Machine-learning estimates, not calculations

When hexagonal molybdenum monocarbide (10$\bar{1}$0) on top of MoSi2-type OsAl$_2$(110) is calculated with surrogate r2SCAN+rVV10 (remark: this method failed a lab check: work of separation), the work per unit area to separate the interface into two free surfaces is 3.98 J m⁻².
We ran surrogate r2SCAN+rVV10 on α-V$_2$C(111) on top of tetragonal Mn$_2$Au(001) and found that its work per unit area to separate the interface into two free surfaces is 4.08 J m⁻².
We ran surrogate r2SCAN+rVV10 on bcc tungsten(110) on top of rhombohedral calcium carbonate (0001) (remark: this method failed a lab check: work of separation) and found that its work per unit area to separate the interface into two free surfaces is 1.03 J m⁻².
When Pnnm CuSe2(010) on I-42d AgGaSe2(101) is calculated with surrogate r2SCAN+rVV10 (remark: this method failed a lab check: work of separation), the work per unit area to separate the interface into two free surfaces is 0.35 J m⁻².
We ran surrogate r2SCAN+rVV10 on Pm-3m LaZn(100) on P63/mmc Mg(10-10) and found that its work per unit area to separate the interface into two free surfaces is 1.83 J m⁻².
We ran surrogate r2SCAN+rVV10 on the rutile-type titanium dioxide (101)/potassium(110) interface (remark: this method failed a lab check: a work of adhesion's change between two substrates) and found that its reversible work per unit area to separate the interface into two free surfaces is 0.92 J m⁻².
When cubic aluminum phosphide (110) on top of tetragonal zinc fluoride (110) is calculated with surrogate r2SCAN+rVV10, the work per unit area to separate the interface into two free surfaces is 1.63 J m⁻².
We ran surrogate r2SCAN+rVV10 on orthorhombic V$_3$B$_4$(110) on top of monoclinic bismuth disulfide (10$\bar{1}$) (remark: this method failed a lab check: work of separation) and found that its work per unit area to separate the interface into two free surfaces is 2.25 J m⁻².
We ran surrogate r2SCAN+rVV10 on cubic strontium fluoride (110) on top of orthorhombic antimony selenide (100) and found that its work per unit area to separate the interface into two free surfaces is 0.24 J m⁻².
When tetragonal Ba$_2$Nb$_5$O$_9$(001) on top of hexagonal scandium diboride (10$\bar{1}$1) is calculated with surrogate r2SCAN+rVV10, the work per unit area to separate the interface into two free surfaces is 1.87 J m⁻².
When cubic LaPt$_2$(110) on top of hexagonal aluminum nitride (11$\bar{2}$0) is calculated with surrogate r2SCAN+rVV10 (remark: this method failed a lab check: work of separation), the work per unit area to separate the interface into two free surfaces is 2.07 J m⁻².
When cubic LiZn(111) on top of orthorhombic iridium monosilicide (011) is calculated with surrogate r2SCAN+rVV10, the work per unit area to separate the interface into two free surfaces is 2.31 J m⁻².
When α-Li$_3$N(11$\bar{2}$0) on top of cubic lead sulfide (100) is calculated with surrogate r2SCAN+rVV10, the work per unit area to separate the interface into two free surfaces is 1.46 J m⁻².
We ran surrogate r2SCAN+rVV10 on hexagonal AuSn(10$\bar{1}$1) on top of tetragonal tantalum tetratelluride (100) and found that its work per unit area to separate the interface into two free surfaces is 0.73 J m⁻².
We ran surrogate r2SCAN+rVV10 on Fm-3m MgO(100) on Pnnm OsP2(101) and found that its work per unit area to separate the interface into two free surfaces is 0.78 J m⁻².
We ran surrogate r2SCAN+rVV10 on P-6m2 ZrTe(11-20) on Fm-3m PtIn2(111) and found that its work per unit area to separate the interface into two free surfaces is 1.25 J m⁻².